Machine-learning estimates, not calculations

- Cu$_2$ZnSnS$_4$ (100) covered by Be$_2$C (111): estimated r²SCAN+rVV10 work of separation (WoS) 0.62 J/m2
- PdCu$_3$ (100) covered by ZrS (001): estimated r²SCAN+rVV10 work of separation (WoS) 1.78 J/m2
- film of Y (0001) on fluorite-type ThO$_2$ (111): estimated r²SCAN+rVV10 (remark: this method failed a lab check: a work of adhesion's change between two substrates) interfacial cleavage energy 1.37 J/m2
- P4/mmm FePt(101) on P63mc GaN(10-10): estimated r²SCAN+rVV10 (remark: this method failed a lab check: work of separation) work of separation (WoS) 1.87 J/m2
- AlP (100) covered by InGaP$_2$ (100) [zincblende (110)]: estimated r²SCAN+rVV10 work of separation (WoS) 1.25 J/m2
- hexagonal NbN (10$\bar{1}$0) covered by HfH$_2$ (101): estimated r²SCAN+rVV10 work of separation (WoS) 3.37 J/m2
- PaAs (100) covered by Ni$_3$Ge (100): estimated r²SCAN+rVV10 work of separation (WoS) 4.1 J/m2
- VNi$_3$ (112) covered by Pm (0001): estimated r²SCAN+rVV10 work of separation (WoS) 3.52 J/m2
- ZrH$_2$ (112) covered by Cu (100): estimated r²SCAN+rVV10 work of separation (WoS) 2.35 J/m2
- P6/mmm BaAg5(10-10) on Pm-3n V3Si(111): estimated r²SCAN+rVV10 work of separation (WoS) 2.64 J/m2
- Fddd TiGe2(001) on C2/m In2Ge2O7(010): estimated r²SCAN+rVV10 (remark: this method failed a lab check: work of separation) work of separation (WoS) 1.97 J/m2
- VP (10$\bar{1}$0) covered by Th (111): estimated r²SCAN+rVV10 work of separation (WoS) 2.89 J/m2
- P63/mmc Mg(0001) on 6H SiC(0001)A: estimated r²SCAN+rVV10 (remark: this method failed a lab check: work of separation) work of separation (WoS) 2.05 J/m2
- TbMg (100) covered by VRh$_3$ (111): estimated r²SCAN+rVV10 work of separation (WoS) 3.5 J/m2
- ZnGeO$_3$ (0001) covered by Ti$_5$Se$_4$ (110): estimated r²SCAN+rVV10 (remark: this method failed a lab check: work of separation) work of separation (WoS) 0.79 J/m2
- P63/mmc Pt2Si3(0001) on P4/mmm TiAl(001): estimated r²SCAN+rVV10 work of separation (WoS) 4.46 J/m2
- Au (100) covered by TaO$_2$ (110): estimated r²SCAN+rVV10 work of separation (WoS) 1.41 J/m2
- Hf$_3$Al$_3$C$_5$ (0001) covered by Ti$_3$AlN (111): estimated r²SCAN+rVV10 work of separation (WoS) 3.2 J/m2
- V (100) covered by PtAl (100): estimated r²SCAN+rVV10 work of separation (WoS) 3.79 J/m2
- Pnma Pt2Ge3(100) on Pbam Pb3O4(110): estimated r²SCAN+rVV10 (remark: this method failed a lab check: work of separation) work of separation (WoS) 1.42 J/m2
- Ba$_2$PbO$_4$ (110) covered by tetragonal GeO$_2$ (100): estimated r²SCAN+rVV10 work of separation (WoS) 1.2 J/m2
- TbAs (100) covered by Ru (0001): estimated r²SCAN+rVV10 work of separation (WoS) 2.82 J/m2
- AlN (11$\bar{2}$0) covered by Dy (10$\bar{1}$0): estimated r²SCAN+rVV10 (remark: this method failed a lab check: work of separation) work of separation (WoS) 2.38 J/m2
- Sb$_2$Te$_3$ (0001) covered by TaSb$_2$ (20$\bar{1}$): estimated r²SCAN+rVV10 (remark: this method failed a lab check: work of separation) work of separation (WoS) 0.37 J/m2